Properties predicted by machine learning for known or invented materials (not simulated directly):

ML-DFT-r2SCAN predicts that CrV2Te4 (space group #8) has a spin polarisation of the current of 89 %.